Estimated by a model fitted to DFT

m-hafnium oxide, fluorine–silver complex (F_i–Ag_Hf) by surrogate HSE06 (remark: shallow levels aren't counted) -> (-2/-4) thermodynamic transition level above the valence band edge 2.54 eV
sapphire (alumina), iron–beryllium complex (FeAl–BeAl) by estimated HSE06 (remark: shallow levels aren't counted) -> (0/-1) thermodynamic transition level above the valence band edge 1.71 eV